* CsCuZrS3 in Cmcm, (130) surface: ML-RPBE energy of oxygen adsorption with the revised Perdew–Burke–Ernzerhof (RPBE) functional 1.42 eV
* Pd3Se4 in Fd-3m, #227, (331) surface: ML-RPBE adsorption energy of CO calculated with the RPBE functional -0.80 eV